ML estimates for materials that may not exist (not simulated directly).

amorphous Te₄₃As₄₂Ge₁₅ was studied in ML-r²SCAN (remark: a learned potential made the glass), where its static dielectric constant equals 20.